A fitted model's guesses for materials that may not exist (not first-principles results)

With ML-r2SCAN meta-GGA, we obtain for MgIr3Zn2 (Cmmm) a maximum plasma frequency of 7.35 eV.